compound  symmetry  functional  remark  result
monoclinic Ca3IrRu2Zr3  P2/m, No. 10  ML-r²SCAN  -  bulk modulus B_0 66 GPa
a-SnO2-GeO2-ZnO-Al2O3 (molar ratio 46.6:32.1:17.6:3.6)  -  ML-r2SCAN with HSE06's shift  a learned potential made the glass; this method failed a lab check  estimated E_g (Tauc) 2.74 eV